RbCs2PS4 (space group I-42m) / ML-DFT (r2SCAN) / density of states effective mass for electrons 0.86 mₑ
CoSb2F12 (space group P-1) / ML-r²SCAN+U / density of states effective mass for electrons 0.71 mₑ
GaMnNpO5 (space group Pbam) / ML-r²SCAN+U / density of states effective mass for electrons 8.2 mₑ
NdCl3·6H2O (space group P2/c) / ML-r²SCAN+rVV10 / density of states effective mass for electrons 0.52 mₑ